Machine-learned estimates follow: all values approximate what the named method would give, and none is a calculation or measurement. Some random noise has been added.

Turning to diamond-cubic Ge (Fd-3m) containing one F atom in an interstitial position attached to a vacancy with one Sn on neighbouring lattice sites, the surrogate DFT-HSE06 trap binding energy (last interstitial only, all species neutral, positive if trapped) amounts to 1.45 eV.
We report the surrogate DFT-HSE06 binding energy (positive if they attract) (between neutral defects) for a Zn-on-Si substitution paired with an Y-on-Ge substitution in zinc-blende SiGe (atomically ordered alloy) as 1.63 eV.
We consider Cr_Ge–Al_Ge in germanium (Ge), for which the surrogate DFT-HSE06 pair binding energy for neutral defects (positive if bound) is -0.1 eV.
Turning to the titanium interstitial paired with the iron interstitial (Ti<sub>i</sub>–Fe<sub>i</sub>) in Ge, the surrogate DFT-HSE06 pair binding energy (energy released on pairing) for neutral defects amounts to about 1.8 eV.
The surrogate DFT-HSE06 binding energy of the complex (neutral defects, positive = bound) for Auᵢ-Be_Ge in germanium (Ge) is about 1.0 eV.
The surrogate DFT-HSE06 result for the Eb for neutral pair from neutral constituents (positive = bound) of the (Te_Si + Br_Si) complex in Si-I is about 2.2 eV.
In this work, the association energy for neutral pair from neutral constituents (positive means attraction) for the Au-C pair (Au_{Si}–C_{i}) in diamond cubic elemental silicon (No. 227) at the surrogate DFT-HSE06 level is about 0.9 eV.
When H on Ge's site next to interstitial vanadium in diamond-cubic Ge (Fd-3m) is treated with surrogate DFT-HSE06, the E_bind (neutral defects, > 0 is attractive) is about 2.8 eV.
[surrogate DFT-HSE06] The binding energy for neutral defects (positive = bound) for the Fe_Si–Nbᵢ center in Si-I is 2.48 eV.
The predicted total complex binding energy (summed formation energies of the neutral constituents minus that of the neutral cluster) for a vacancy whose nearest neighbours include two B and two In in diamond-cubic Ge (Fd-3m), using surrogate DFT-HSE06, is about 1.8 eV.
When a complex of one vacancy and three B and one C on adjoining lattice sites in α-Ge (remark: all defects neutral) is treated with surrogate DFT-HSE06, the total binding energy is 0.6 eV.
The value we adopt for the surrogate DFT-HSE06 binding energy (positive if they attract) (between neutral defects) of the Pt_i–Sc_i center in diamond cubic elemental silicon is about 1.09 eV.
